Surrogate-model predictions

formula, case, functional, result
diamond cubic Si, Ag-on-Si substitution as a nearest neighbour of substitutional Bi on the Si site, estimated HSE06, binding energy (attraction positive) for Ag_Si(-1) + Bi_Si(0) → Ag_Si–Bi_Si(-1) 1.21 eV
rock-salt MgO, Zn_Mg-V_O pair, estimated HSE06, equilibrium binding energy at the valence band's top -0.57 eV